Machine-learning estimates, not calculations

| Formula | Theory | Remark | W_sep [J m-2] |
|---|---|---|---|
| HfS2(0001)/ZnF2(101) stack | ML-predicted r²SCAN+rVV10 | - | 0.2 |
| AlPO4(10-10)/Zn2PN3(100) stack | ML-predicted r²SCAN+rVV10 | - | 0.5 |
| YRh2(100)/Hf2Si(101) stack | ML-predicted r²SCAN+rVV10 | - | 4.2 |
| Pm-3m HoTl(111) on Fm-3m Mg2Sn(111) | ML-predicted r²SCAN+rVV10 | this method failed a lab check: work of separation | 1.4 |
| R-3c FeBO3(10-11) on P63/mmc MoS2(0001) | ML-predicted r²SCAN+rVV10 | - | 0.4 |
| MoSe2(0001)/CrN(100) stack | ML-predicted r²SCAN+rVV10 | - | 0.7 |
| ZrTe(11-20)/TiIr3(110) stack | ML-predicted r²SCAN+rVV10 | - | 3.5 |
| I4/mmm VNi3(101) on Pnnm In4Se3(010) | ML-predicted r²SCAN+rVV10 | this method failed a lab check: work of separation | 1.9 |